* GaFeSr (C2/m, No. 12): ML-r²SCAN real permittivity ε′ at 633 nm -1
* Sr2MgAu4Sn3 (P-4m2): ML-r²SCAN real permittivity ε′ at 633 nm -2
* La₃Y₂Si₅Ag₁₀ (P1̄, No. 2): ML-r²SCAN real permittivity ε′ at 633 nm 2
* Sn₂CuGa₅Y₂Ba₃ (P3m1, No. 156): ML-r²SCAN real permittivity ε′ at 633 nm 2
* CrW₄Ta₅ (P4/mmm, No. 123): ML-r²SCAN real permittivity ε′ at 633 nm -1
* HgCuS₂ (Pmmn, No. 59): ML-r²SCAN real permittivity ε′ at 633 nm 5
* Ni₄ZrLaSi₄ (P4/mmm, No. 123): ML-r²SCAN real permittivity ε′ at 633 nm 2
* MgAu (Fm3̄m, No. 225): ML-r²SCAN real permittivity ε′ at 633 nm -28
* Ag₁₅ZnY₁₄Ca₂Ge₇ (P1̄, No. 2): ML-r²SCAN real permittivity ε′ at 633 nm 0
* Y₂Zr₁₄Al₇BAu₂₄ (I4̄m2, No. 119): ML-r²SCAN real permittivity ε′ at 633 nm 0
* ZnCu₅Zr₂Si₂ (P4/mbm, No. 127): ML-r²SCAN real permittivity ε′ at 633 nm 1
* Ag₄FeVSc₆ (P4/mmm, No. 123): ML-r²SCAN real permittivity ε′ at 633 nm -2